Q: What does ML-r2SCAN+rVV10 give for the Ru–P exchange defect in RuMgP (space group No. 189) (charge: 0)?
A: The formation energy of a close antisite pair is 3.2 eV.

Task: estimate the ML-r2SCAN result for the vanadium–zirconium anti-site defect pair in V2ZrO4 (space group No. 65) (charge: 0).
Answer: formation energy of a close antisite pair 1.3 eV

Task: estimate the ML-r2SCAN result for the Cd–S exchange defect in cadmium(II) sulfide (space group No. 140) (charge: 0).
Answer: formation energy of a close antisite pair 4.4 eV

Task: estimate the ML-r2SCAN result for the Mg–Zr exchange defect in Zr3Mg5S12 (space group No. 189) (charge: 0).
Answer: formation energy of a close antisite pair 0.5 eV